# A fitted model's guesses for real and hypothetical materials (not calculations)

With ML-r²SCAN+rVV10 with HSE06 band edges, we obtain for tetragonal FeGa$_3$ (001)/cubic Li$_2$AgSb (100) a conduction band lineup (FeGa$_3$ measured from Li$_2$AgSb) of -0.60 eV.
With ML-DFT (r2SCAN), we obtain for Ca$_3$Nb$_2$Se$_8$ (No. 12) a first-order pressure coefficient of the electronic gap of -35 meV/GPa.
With ML-DFT (r2SCAN), we obtain for Mo$_6$WSn (No. 200) a lowest plasmon energy of 21.0 eV.
With ML-r²SCAN+rVV10, we obtain for CuNb$_2$Se$_4$ (No. 156) a universal anisotropic index of 2.57.
Calculations on Fd-3m YIr2(100) on Fm-3m MgS(100), fit 2 with ML-r²SCAN+rVV10 with HSE06 band edges (remark: this method failed a lab check) yield a barrier height Φ$_{Bp}$ of 2.56 eV.
With ML-r²SCAN+U shifted to the HSE06 gap, we obtain for Ag$_2$CdGaF$_7$ (No. 74) an Abbe number (ν$_d$) of 50.8.
Calculations on Ti$_4$RhSr (No. 12) with ML-DFT (r2SCAN) yield a universal anisotropic index of 0.73.
With ML-DFT (r2SCAN), we obtain for La$_2$YTaN$_4$ (No. 10) a maximum plasma frequency of 5.06 eV.